Surrogate-model predictions for possibly hypothetical materials:

Compound; Method; Remark; Formation energy [eV/atom]
amorphous C68Si21La11 oxynitride with 37% N; ML-r²SCAN+rVV10; a learned potential made the glass; -1.84
amorphous Fe91Li7Co2; ML-r²SCAN; a learned potential made the glass; 0.13
amorphous Sn86Ni14 oxide; ML-r²SCAN+rVV10; a learned potential made the glass; -1.72
amorphous Mo81Cu16Si3; ML-r²SCAN; a learned potential made the glass; 0.30
(SiO₂)₀.₄₇₇(B₂O₃)₀.₁₆₃(GeO₂)₀.₂₂₁(SrO)₀.₁₄ glass; ML-r²SCAN+rVV10; a learned potential made the glass; -2.64
Ge₅₀H₅₀ glass (2.134 g/cm3); ML-r²SCAN+rVV10; a learned potential made the glass; 0.26
(ZrO₂)₀.₆₇₅(Ta₂O₅)₀.₃₂₅ glass; ML-r²SCAN+rVV10; a learned potential made the glass; -3.34
amorphous Te48Ba28La19Zn5 oxide; ML-r²SCAN+rVV10; a learned potential made the glass; -2.17
amorphous As20Se44Te36; ML-r²SCAN+rVV10; a learned potential made the glass; 0.05
Ga₂₇Si₁₄Se₅₉ glass; ML-r²SCAN+rVV10; a learned potential made the glass; -0.50
Si₀.₃₇Ca₀.₃B₀.₂₄Y₀.₀₉O₀.₇₈₄N₀.₅₀₁ glass; ML-r²SCAN+rVV10; a learned potential made the glass; -2.37
glassy Co₅₅Fe₈B₃₇; ML-r²SCAN; a learned potential made the glass; -0.04
amorphous Ga46Ag28Hf26 oxide; ML-r²SCAN+rVV10; a learned potential made the glass; -2.30
C₄₉N₁₈Te₂₆H₇ glass (2.856 g/cm3); ML-r²SCAN+rVV10; a learned potential made the glass; 0.29
(In₂O₃)₀.₃₈₉(GeO₂)₀.₄₅₈(SnO₂)₀.₁₅₃ glass; ML-r²SCAN+rVV10; a learned potential made the glass; -1.77
amorphous Hf51Si34Sr15 oxide; ML-r²SCAN+rVV10; a learned potential made the glass; -3.43
Sb₁₀B₈₀H₁₀ glass (at.%, 1.685 g/cm3); ML-r²SCAN+rVV10; a learned potential made the glass; 0.30
(ZnO)₀.₆₈₄(Ga₂O₃)₀.₂₃(In₂O₃)₀.₀₈₆ glass; ML-r²SCAN+rVV10; a learned potential made the glass; -1.75
Ga₉Sb₄₈Se₄₃ glass; ML-r²SCAN+rVV10; a learned potential made the glass; -0.18
Si₀.₅₂Al₀.₄₈O₁.₁₅₃N₀.₄₀₅ glass; ML-r²SCAN+rVV10; a learned potential made the glass; -2.51
amorphous Ca44Al32B24 oxide; ML-r²SCAN+rVV10; a learned potential made the glass; -3.14
amorphous Hf93Zr7 oxynitride with 46% N; ML-r²SCAN+rVV10; a learned potential made the glass; -2.77
(P₂O₅)₀.₆₆(Na₂O)₀.₃₄ glass; ML-r²SCAN+rVV10; a learned potential made the glass; -2.38
amorphous Bi63As23Se14; ML-r²SCAN+rVV10; a learned potential made the glass; -0.02